Learned estimates of DFT results for materials that may not exist (not simulated directly).

Calculations on Li(110) on YF3(111) (β-YF3 structure) with ML-r2SCAN+rVV10 (remark: this method failed a lab check) yield a W_sep of 0.80 J/m².